# Learned estimates of DFT results for known or invented materials

| formula | symmetry | case | method | remark | result |
|---|---|---|---|---|---|
| orthorhombic Cu₂PdTe₄(211) | Imma, #74 | - | ML-r2SCAN | - | vacuum work function 4.94 eV |
| trigonal Na₇CN₂ | P3̄m1, #164 | - | ML-r2SCAN | - | bulk elastic modulus 14.9 GPa |
| P212121 As2O5(101) on P63/mmc CuScO2(10-10) | - | - | ML-r2SCAN+rVV10 | this method failed a lab check | work of separation 1.14 J/m^2 |
| Cu2CdBeS4 | I-4 | (100) surface | ML-r2SCAN | - | E_surf 0.58 J/m^2 |
| hexagonal Mn₅Fe₆Co₁₃ | P6/mmm, #191 | - | ML-r2SCAN | - | plasma frequency ω_p 4.17 eV |
| largely disordered AlIr on amorphous ZrO2 | - | - | ML-r2SCAN | a learned potential made the glass | work of separation W_sep without relaxation 3.27 J/m^2 |
| tetragonal Ra₃Zr₂S₇ | I4/mmm, #139 | - | ML-GW (G₀W₀@r2SCAN) | - | predicted band gap E_g 1.67 eV |
| BePd–AlAs (110) interface | - | - | ML-r2SCAN | - | γ_int 0.90 J/m^2 |
| Ni₃B–CdTe (001) interface | - | - | ML-r2SCAN | - | γ_int 1.29 J/m^2 |
| tetragonal Zn₅Sc₂S₈ | I4̄m2, #119 | - | ML-r2SCAN | - | optical dielectric constant 5.37 |
| PtPdPb | F-43m | (110) surface | ML-r2SCAN+rVV10 | - | vacuum work function 4.49 eV |
| Hg(SH)2 | Fdd2 | (010) surface | ML-r2SCAN | - | ionisation energy 6.24 eV |
| interface of PbHfO₃ with BaTi₀.₇₅Ge₀.₂₅O₃ grown on BaSnO₃(001) | - | - | an ML model of a dielectric-dependent hybrid with spin–orbit coupling | this method failed a lab check | valence-band edge of PbHfO₃ above that of BaTi₀.₇₅Ge₀.₂₅O₃ 0.52 eV |
| monoclinic La₂ZrPd₄Sb₃ | Cm, #8 | - | ML-r2SCAN | - | predicted band gap E_g 0.00 eV |
| Ba₂ZnSb₂ (010)/cubic SrZrO₃ (100) stack | - | - | ML-r2SCAN+rVV10 | this method failed a lab check | work of separation 0.96 J/m^2 |
| MnNiPdRh | Pmmm | - | ML-r2SCAN | - | plasma frequency ω_p 5.27 eV |